Neural-network predictions for possibly hypothetical materials

When KOs23Tl7InF48 (P1) is calculated with ML-r2SCAN+U, the shear elastic modulus is 10.9 GPa.

When PbSn7S8 (R3) is calculated with ML-r2SCAN+rVV10, the me* is 0.52 m0.

We ran ML-r2SCAN+rVV10 on the (01-1) surface of C32H40N2S2 (P-1) and found that its ionization energy is 4.57 eV.

We ran ML-HSE06 on substitutional molybdenum on the antimony site (Mo_Sb) in PtSiSb (Pbca) (remark: further charges may be stable) and found that its trap level Et − Ev (+/0) is 0.01 eV.

We ran ML-r2SCAN+rVV10 on Na2H2P2O6·6H2O (C2/c) and found that its mh is 14.8 m0.

When the (100) surface of Rb3MoF6 (P2_1/c) (from the bulk band edges) is calculated with ML-r2SCAN+U, the ionization energy is 4.01 eV.

When Mg2In4SeS7 (Pmc21) (temperature: 300) is calculated with ML-r2SCAN, the isotopically pure average lattice thermal conductivity at room temperature (r2SCAN, BTE) is 4.2 W m⁻¹ K⁻¹.

When NaSrIn (P-6m2) is calculated with ML-r2SCAN, the intrinsic resistivity at 300 K is 51 μΩ-cm.